| Formula | Symmetry | Functional | Wavelength of the reflectance dip [nm] |
|---|---|---|---|
| La8Ge9B3Pt4 | Pc | ML-r²SCAN | 540 |
| Sc4PC2Mg | No. 187 | ML-r²SCAN | 507 |
| Au9Pt4IrAg2 | No. 8 | ML-r²SCAN | 498 |
| Y4U2GaSi3Rh3 | No. 62 | ML-r²SCAN | 500 |
| Zn3Zr6Sr2 | No. 189 | ML-r²SCAN | 538 |
| BiSn4In3 | No. 31 | ML-r²SCAN | 551 |
| Ga2In2PtMg5 | No. 127 | ML-r²SCAN | 461 |
| Zn4Ni8Sr5KGe7As5 | No. 99 | ML-r²SCAN | 465 |